# Surrogate-model predictions (not first-principles results)

Within ML-r²SCAN, Sc$_{4}$Bi$_{9}$N$_{3}$ (scandium bismuth nitride) (R-3m) is found to have a resistivity at 300 K of 45.9 μΩ cm. Fe$_{15}$Pt intermetallic (Pm-3m) was studied in ML-PBEsol, where its resistivity at 300 K equals 9.6 μΩ cm. Sc$_{8}$AgPd$_{8}$Au$_{7}$ intermetallic (I4/mmm) was studied in ML-r²SCAN, where its resistivity at 300 K equals 15.1 μΩ cm. Ni$_{2}$Rh$_{3}$Si (nickel rhodium silicide) (Fd-3m) was studied in ML-r²SCAN, where its resistivity at 300 K equals 30.0 μΩ cm. Within ML-r²SCAN, SmRhPt (P-62m) is found to have a resistivity at 300 K of 43.9 μΩ cm. ZrMoGa (Pnma) was studied in ML-r²SCAN, where its resistivity at 300 K equals 45.5 μΩ cm. Within ML-r²SCAN, Hf$_{5}$ZrH$_{2}$N$_{2}$ (R3) is found to have a resistivity at 300 K of 53 μΩ cm. Within ML-r²SCAN, RhCuAl$_{2}$ intermetallic (Fm-3m) is found to have a resistivity at 300 K of 8.9 μΩ cm. Hf3Al3C5 (P63/mmc) was studied in ML-r²SCAN, where its resistivity at 300 K equals 18.9 μΩ cm. Ti$_{4}$Mo$_{3}$ intermetallic (Cm) was studied in ML-PBEsol + SOC, where its resistivity at 300 K equals 79 μΩ cm. Within ML-r²SCAN, Hf$_{3}$TaP$_{2}$N$_{2}$ (R-3m) is found to have a resistivity at 300 K of 43.4 μΩ cm. Within ML-PBEsol + SOC, Ba8Ta6NiPd6 (P-6m2) is found to have a resistivity at 300 K of 96 μΩ cm. MnOs$_{7}$Pt$_{8}$ intermetallic (Fm-3m) was studied in ML-PBEsol, where its resistivity at 300 K equals 24.0 μΩ cm. Within ML-r²SCAN, Mg$_{2}$Ti$_{4}$N$_{3}$ (magnesium titanium nitride) (R-3m) is found to have a resistivity at 300 K of 36.7 μΩ cm. Ca$_{9}$Zn$_{24}$GaFe$_{14}$ intermetallic (P6/mmm) was studied in ML-r²SCAN, where its resistivity at 300 K equals 58 μΩ cm. WNiRu intermetallic (Cmcm) was studied in ML-PBEsol + SOC, where its resistivity at 300 K equals 32.9 μΩ cm. Y7SiS5 (Cmcm) was studied in ML-PBEsol, where its resistivity at 300 K equals 88 μΩ cm. Within ML-r²SCAN, Mn$_{6}$V$_{15}$Ni$_{7}$Ge$_{8}$ (manganese vanadium nickel germanide) (P2$_{1}$/m) is found to have a resistivity at 300 K of 136 μΩ cm. Sc3AlC4 (Immm) was studied in ML-r²SCAN, where its resistivity at 300 K equals 25.2 μΩ cm. Within ML-r²SCAN, RuCu$_{2}$Al$_{3}$ intermetallic (P4/mmm) is found to have a resistivity at 300 K of 8.3 μΩ cm. Within ML-r²SCAN, Ti$_{6}$Al$_{3}$Ag$_{9}$Ge$_{6}$C$_{4}$ (R3m) is found to have a resistivity at 300 K of 35.6 μΩ cm. Within ML-r²SCAN, Sr$_{2}$BPt$_{2}$Au$_{4}$ (P1) is found to have a resistivity at 300 K of 32.0 μΩ cm. Within ML-r²SCAN, MgCu$_{2}$Sn intermetallic (P2$_{1}$/m) is found to have a resistivity at 300 K of 12.0 μΩ cm. Within ML-PBEsol + SOC, LaCo$_{2}$B$_{6}$ (lanthanum cobalt boride) (Immm) is found to have a resistivity at 300 K of 37.0 μΩ cm. Hf2NbInGe2 (P1) was studied in ML-PBEsol + SOC, where its resistivity at 300 K equals 53 μΩ cm. Within ML-r²SCAN, Hf$_{3}$Be$_{4}$C$_{5}$ (hafnium beryllium carbide) (R-3m) is found to have a resistivity at 300 K of 15.6 μΩ cm. Ba$_{2}$LaAl$_{3}$Pt$_{3}$ intermetallic (P4/mbm) was studied in ML-PBEsol + SOC, where its resistivity at 300 K equals 71 μΩ cm. Within ML-PBEsol, EuAg5 (P6/mmm) is found to have a resistivity at 300 K of 8.5 μΩ cm. HfSc$_{4}$Ti$_{7}$Sb$_{2}$P$_{14}$ (C2/m) was studied in ML-PBEsol, where its resistivity at 300 K equals 33.0 μΩ cm. YAu intermetallic (Pm-3m) was studied in ML-r²SCAN, where its resistivity at 300 K equals 25.8 μΩ cm. PrPdSi (praseodymium palladium silicide) (P4/nmm) was studied in ML-PBEsol, where its resistivity at 300 K equals 58 μΩ cm. Within ML-PBEsol + SOC, AgIn$_{3}$ intermetallic (Pm-3m) is found to have a resistivity at 300 K of 10.7 μΩ cm.